crystal & space group & theory & vibrational free energy (100 K) [meV/atom] \\
\hline
AgAlS2 & P1 & ML-DFT-r2SCAN & 36.8 \\